Estimates from a network trained on simulations for real and hypothetical materials (not first-principles results)

We ran ML-r²SCAN+rVV10 with HSE06 band edges on cubic KCl(100)/rhombohedral RbIO3(11-20) and found that its valence band offset of KCl with respect to RbIO3 is -0.73 eV.
We ran ML-r²SCAN+rVV10 with HSE06 band edges on I4/mcm SrS2(001) on Fm-3m BaO(100) and found that its valence band offset of SrS2 with respect to BaO is -1.04 eV.
When cubic SrSe(100)/trigonal PtS2(0001) is calculated with ML-r²SCAN+rVV10 with HSE06 band edges, the valence band offset of SrSe with respect to PtS2 is 0.50 eV.
When cubic CdF2(111)/orthorhombic BaTiO3(100) is calculated with ML-r²SCAN+rVV10 with HSE06 band edges, the valence band offset of CdF2 with respect to BaTiO3 is -2.15 eV.
We ran ML-r²SCAN+rVV10 with HSE06 band edges on orthorhombic RbO(011)/SiC(110) (F-43m) and found that its valence band offset of RbO with respect to SiC is 0.81 eV.
We ran ML-r²SCAN+rVV10 with HSE06 band edges on rhombohedral MgTiO3(10-14)/hexagonal MoTe2(0001) and found that its valence band offset of MgTiO3 with respect to MoTe2 is -3.12 eV.
We ran ML-r²SCAN+rVV10 with HSE06 band edges on tetragonal WO3(001)/CsCl-type TlCl(100) and found that its valence band offset of WO3 with respect to TlCl is -2.16 eV.
When cubic AlAs(100)/cubic ScF3(100) is calculated with ML-r²SCAN+rVV10 with HSE06 band edges, the valence band offset of AlAs with respect to ScF3 is 6.18 eV.
We ran ML-r²SCAN+rVV10 with HSE06 band edges on rhombohedral RbLaS2(10-14)/tetragonal Sr3SiO5(101) and found that its valence band offset of RbLaS2 with respect to Sr3SiO5 is 0.74 eV.
We ran ML-r²SCAN+rVV10 with HSE06 band edges on hexagonal ZnS(10-10) [4H polytype]/monoclinic Pb2O3(10-1) and found that its valence band offset of ZnS with respect to Pb2O3 is 0.41 eV.
When tetragonal AlInAs2(001) [zincblende (100)]/cubic CrN(100) is calculated with ML-r²SCAN+rVV10 with HSE06 band edges, the valence band offset of AlInAs2 with respect to CrN is 0.37 eV.
We ran ML-r²SCAN+rVV10 with HSE06 band edges on rhombohedral MnTiO3(01-12)/rhombohedral ZnPdF6(01-12) and found that its valence band offset of MnTiO3 with respect to ZnPdF6 is 1.96 eV.
We ran ML-r²SCAN+rVV10 with HSE06 band edges on cubic BAs(110)/hexagonal CuAlO2(10-10) and found that its valence band offset of BAs with respect to CuAlO2 is 1.45 eV.
When cubic CdSe(110)/tetragonal ZnSnAs2(101) is calculated with ML-r²SCAN+rVV10 with HSE06 band edges, the valence band offset of CdSe with respect to ZnSnAs2 is -0.92 eV.
We ran ML-r²SCAN+rVV10 with HSE06 band edges on R-3m RbDyO2(10-14) on I41/amd TiO2(101) (remark: 4f levels left out) and found that its valence band offset of RbDyO2 with respect to TiO2 is 1.07 eV.
We ran ML-r²SCAN+rVV10 with HSE06 band edges on cubic Si(110)/cubic BaSnO3(110) and found that its valence band offset of Si with respect to BaSnO3 is 2.84 eV.
When L-Mg2NF(001)/orthorhombic Sr3As4(110) is calculated with ML-r²SCAN+rVV10 with HSE06 band edges, the valence band offset of Mg2NF with respect to Sr3As4 is -1.18 eV.
We ran ML-r²SCAN+rVV10 with HSE06 band edges on hexagonal CdSe(0001)A/orthorhombic Li2PdO2(001) and found that its valence band offset of CdSe with respect to Li2PdO2 is 0.38 eV.
We ran ML-r²SCAN+rVV10 with HSE06 band edges on P63mc BeO(10-10) on Pnma GdGaO3(001), fit 2 (remark: 4f levels left out) and found that its valence band offset of BeO with respect to GdGaO3 is -0.16 eV.
We ran ML-r²SCAN+rVV10 with HSE06 band edges on rhombohedral BaSnF6(11-20)/rhombohedral NaInSe2(10-14) and found that its valence band offset of BaSnF6 with respect to NaInSe2 is -5.62 eV.
When cubic RbH(100)/spinel ZnAl2S4(110) is calculated with ML-r²SCAN+rVV10 with HSE06 band edges, the valence band offset of RbH with respect to ZnAl2S4 is 2.32 eV.
We ran ML-r²SCAN+rVV10 with HSE06 band edges on orthorhombic PbZrO3(100)/γ-Bi2MoO6(110) and found that its valence band offset of PbZrO3 with respect to Bi2MoO6 is 1.27 eV.
We ran ML-r²SCAN+rVV10 with HSE06 band edges on cubic Gd2O3(110)/cubic SrF2(111) (remark: 4f levels left out) and found that its valence band offset of Gd2O3 with respect to SrF2 is 3.18 eV.
When trigonal La2O3(0001)/rhombohedral Ba3As2O8(0001) is calculated with ML-r²SCAN+rVV10 with HSE06 band edges, the valence band offset of La2O3 with respect to Ba3As2O8 is 1.05 eV.
When thortveitite-type In2Si2O7(010)/orthorhombic PbZrO3(001) is calculated with ML-r²SCAN+rVV10 with HSE06 band edges, the valence band offset of In2Si2O7 with respect to PbZrO3 is -1.62 eV.
We ran ML-r²SCAN+rVV10 with HSE06 band edges on Pbcn CaNb2O6(100) on R-3m SrNiF6(11-20) and found that its valence band offset of CaNb2O6 with respect to SrNiF6 is 2.44 eV.
When rhombohedral RbTbS2(0001)/cubic SiC2N4(110) is calculated with ML-r²SCAN+rVV10 with HSE06 band edges (remark: 4f levels left out), the valence band offset of RbTbS2 with respect to SiC2N4 is 2.80 eV.
We ran ML-r²SCAN+rVV10 with HSE06 band edges on orthorhombic LaYO3(100)/rock-salt TmN(100) (remark: 4f levels left out) and found that its valence band offset of LaYO3 with respect to TmN is -2.75 eV.
We ran ML-r²SCAN+rVV10 with HSE06 band edges on half-Heusler VFeSb(110)/cubic Si(111), fit 3 and found that its valence band offset of VFeSb with respect to Si is -0.16 eV.
When monoclinic Ta2O5(100)/β-Ba2TiO4(001) is calculated with ML-r²SCAN+rVV10 with HSE06 band edges, the valence band offset of Ta2O5 with respect to Ba2TiO4 is -0.98 eV.
We ran ML-r²SCAN+rVV10 with HSE06 band edges on Pbca PdS2(001) on Pm-3m BaZrO3(110) and found that its valence band offset of PdS2 with respect to BaZrO3 is 1.85 eV.
We ran ML-r²SCAN+rVV10 with HSE06 band edges on tetragonal MgF2(110)/trigonal La2O3(01-11), fit 3 and found that its valence band offset of MgF2 with respect to La2O3 is -4.10 eV.